Output of a DFT surrogate for possibly hypothetical materials (not simulated directly):

We ran ML-r2SCAN+U on the (11-20) surface of La3V2Sb3O14 (R-3m) (from the bulk band edges) and found that its E_vac − E_VBM is 4.01 eV. When monoclinic K4Y3Be4BiF24 (P21/m, monoclinic) is calculated with ML-HSE06 hybrid DFT, the high-frequency dielectric constant is 2.11. When Pt with F in solid solution (750 K) is calculated with ML-r2SCAN meta-GGA, the grain boundary segregation free energy is -0.60 eV. When amorphous Al0.8Er0.2O1.5 on monolayer MoSe2 is calculated with ML-r2SCAN with hybrid band edges (remark: a learned potential made the glass; this method failed a lab check; 4f levels left out), the CBO (Al0.8Er0.2O1.5 relative to MoSe2) is 2.04 eV.